Neural-network predictions for real and hypothetical materials (not simulated directly):

formula; space group; case; method; ionization potential [eV]
Li5Co4V3Te12; P222; (010) surface; ML-r2SCAN; 4.69
HgInAlTe4; I-4; (100) surface; ML-r2SCAN+rVV10; 5.53
Cs4Pt7Sn6N10(11-20) surface; R3c; -; ML-r2SCAN; 3.22
Sr4TaNbGa2S12(112) surface; Cc; -; ML-r2SCAN; 5.73
C8H5KO4(110) surface; Pca2_1; -; ML-r2SCAN; 5.42
Sr5Lu2Hf2O11F2(101) surface; I4/mmm; -; ML-r2SCAN; 4.87
ZnAl3As3O(111) surface; Pmn2_1; -; ML-r2SCAN; 5.35
Mg3Be4ON4; R-3m; (0001) surface; ML-r2SCAN; 4.32